Rough figures, taken from calculations and perturbed at random

According to approximate HSE06, a nearest-neighbor pair of yttrium replacing a hafnium atom and a scandium atom occupying a hafnium site in Hf0.5Zr0.5O2 in hafnia's polar orthorhombic form, with Hf and Zr in alternate (001) planes (remark: the host may rearrange around Sc_Hf–Y_Hf(+2); the host may rearrange around Sc_Hf(+1); the host may rearrange around Y_Hf(+1)) has a charge-conserving binding energy for Sc_Hf(+1) + Y_Hf(+1) → Sc_Hf–Y_Hf(+2) of 0.64 eV.